Learned estimates of DFT results:

ML-r2SCAN+rVV10 gives non-crystalline HfO₂-TiO₂ (molar ratio 62:38) (remark: a learned potential made the glass) a Young's modulus of 140 GPa.
ML-r2SCAN+rVV10 gives non-crystalline Hf₀.₇₇Sc₀.₁₉Zn₀.₀₄O₀.₇₅N₀.₇₅ (remark: a learned potential made the glass) a Young's modulus of 158 GPa.
ML-r2SCAN+rVV10 gives amorphous Ga6Te89Se5 (remark: a learned potential made the glass) a Young's modulus of 19.5 GPa.
ML-r2SCAN+rVV10 predicts that amorphous Y57Ta43 oxynitride with 46% N (remark: a learned potential made the glass) has a Young's modulus of 119 GPa.
ML-r2SCAN gives non-crystalline Fe₄₁Si₂₁B₃₈ (at.%) (remark: a learned potential made the glass; the modulus is about 15% above a fully relaxed glass's) a Young's modulus of 209 GPa.
ML-r2SCAN+rVV10 gives amorphous Hf62Si29Sc9 oxide (remark: a learned potential made the glass) a Young's modulus of 118 GPa.
ML-r2SCAN+rVV10 predicts that amorphous Zr47Si41Nb12 oxide (remark: a learned potential made the glass) has a Young's modulus of 90 GPa.
ML-r2SCAN+rVV10 predicts that non-crystalline Mo₁₇Si₃₂B₅₁ (at.%, mass density 2.115 g cm⁻³) (remark: a learned potential made the glass) has a Young's modulus of 167 GPa.
ML-r2SCAN+rVV10 predicts that non-crystalline Ge₁₇Sb₇Te₇₆ (at.%) (remark: a learned potential made the glass) has a Young's modulus of 20.0 GPa.
ML-r2SCAN+rVV10 gives non-crystalline In₂O₃–SiO₂ (47.1 mol% In₂O₃, 52.9 mol% SiO₂) (remark: a learned potential made the glass) a Young's modulus of 91 GPa.
ML-r2SCAN+rVV10 gives non-crystalline Bi₈₄Se₇S₉ (at.%) (remark: a learned potential made the glass) a Young's modulus of 27.3 GPa.
ML-r2SCAN+rVV10 predicts that non-crystalline Sb₂₅Te₇Se₃₉S₂₉ (at.%) (remark: a learned potential made the glass) has a Young's modulus of 18.2 GPa.